solid solution of lithium in copper at a temperature of 850 K by ML-r2SCAN → free energy of segregation to grain boundaries -0.23 eV
Ag$_5$AlS$_4$ [Ama2, no. 40] by ML-r²SCAN+rVV10 → electron effective mass 0.212 electron masses
BeGa$_2$N$_4$Si [P-4m2, no. 115] by ML-r2SCAN → shear modulus 143 GPa
Ge$_3$N$_4$ [Fd-3m, no. 227], V$_{\mathrm{N}}$ center by ML-DD-RSH-CAM (remark: further charges may be stable) → transition level above valence band (0/-1) 3.32 eV
amorphous Zr-Hf-La-O-N (cation ratio Zr:Hf:La = 53:36:11, N/(N+O) = 0.15) by ML-r²SCAN+rVV10 (remark: a learned potential made the glass) → formation energy -3.38 eV/atom
glassy Ge$_{22}$Sb$_{26}$Se$_{26}$S$_{26}$ (at.%) by ML-r²SCAN+D3 (remark: a learned potential made the glass) → estimated gap without tail states 1.49 eV
LiCoP$_2$O$_7$ [P2$_1$, monoclinic] by ML-r²SCAN+U → electron effective mass 13.8 electron masses
Ca$_2$CuGa$_7$ [P-4m2, no. 115] by ML-r2SCAN → estimated band gap 0.00 eV
TiCu/AlGaN$_2$ (10-10) Schottky contact by ML-r²SCAN with HSE06 band edges (remark: this method failed a lab check) → electron barrier 1.31 eV
glassy (SnO$_2$)$_{0.663}$(In$_2$O$_3$)$_{0.105}$(TiO$_2$)$_{0.177}$(ZnO)$_{0.055}$ by ML-r²SCAN+rVV10 (remark: a learned potential made the glass) → formation energy -2.00 eV/atom
amorphous SiO$_2$–HfO$_2$ dielectric stack incorporating a layer of Mg–In–O with cation fractions of 75% Mg and 25% In by ML-r2SCAN (remark: a learned potential made the glass; this method failed a lab check; the HfO2 is largely crystalline) → threshold shift -0.320 V
Hf$_2$N$_2$O [P1, no. 1] by ML-r2SCAN → electron effective mass 0.83 electron masses
C2/m Ga2O3(100) on R-3 CrCl3(0001) by ML-r²SCAN+rVV10 with HSE06 band edges → valence offset (film less substrate) 0.28 eV
ClH$_7$N$_9$ [Pmmn, no. 59] by ML-r²SCAN+rVV10 → formation energy -0.06 eV per atom
Sc3RuSi2 [P4/mmm] by ML-r2SCAN → bulk modulus 117 GPa
VRh$_3$/Ga$_2$AsSb (001) Schottky contact by ML-r2SCAN → interface energy 0.36 J/m²
Ga$_8$Y$_3$(4 0 -1) surface [C2/m, no. 12] by ML-r2SCAN → work function 4.07 eV
B$_3$Gd$_9$Li$_2$N$_3$Nb$_3$O$_{22}$ [P31m, no. 157] by ML-r²SCAN+U (remark: without LO-TO splitting) → highest zone-center phonon 1330 cm⁻¹
ReB2 on 4H-SiC(000-1) by ML-r²SCAN with HSE06 band edges (remark: this method failed a lab check) → electron barrier 1.07 eV
LaO$_7$SmZr$_2$ [Imma, no. 74], Sm$_{\mathrm{Zr}}$ center by ML-HSE06 (remark: further charges may be stable; 4f levels left out) → transition level above valence band (+1/0) 0.60 eV
cubic ZnS (110) on top of In$_2$O$_3$ (110) by ML-r²SCAN+rVV10 (remark: this method failed a lab check) → work of separation 1.32 J/m²
AlP/Al$_x$Ga$_{1-x}$As (x = 0.9375) heterostructure, coherently strained to (001)-oriented GaAs by ML-HSE06 + SOC (remark: this method failed a lab check) → electron barrier from the first layer into the second 0.48 eV
GeSe2 [P21/c], F on Se's site, in the growth that favours it most by ML-r²SCAN+rVV10 with HSE06 band edges (remark: further charges may be stable) → formation energy with Fermi level in mid gap 1.18 eV
MoNi$_4$/SiGe (110) Schottky contact by ML-r2SCAN → interface energy -0.22 J/m²